A fitted model's guesses for possibly hypothetical materials:

| Compound | Symmetry | Theory | Predicted bandgap [eV] |
|---|---|---|---|
| TlNb3O6(SeO3)2 | P6_3, #173 | ML-DFT (r2SCAN) | 3.12 |
| Co3SiN4 | Pmn2_1, #31 | ML-DFT (r2SCAN) | 0.00 |
| Sr3Ru3Zn8 | Ibam, #72 | ML-DFT (r2SCAN) | 0.00 |
| Ca3Au2Zn3 | Cmcm, #63 | ML-DFT (r2SCAN) | 0.00 |
| NaTh2S3 | C2/m, #12 | ML-DFT (PBEsol) | 0.00 |
| Mg3Pd2Cu | P4/mmm | ML-DFT (r2SCAN) | 0.00 |
| MgRuInB3 | P-3m1, #164 | ML-DFT (r2SCAN) | 0.00 |
| Ba2InSn8 | P-1 | ML-DFT (r2SCAN) | 0.00 |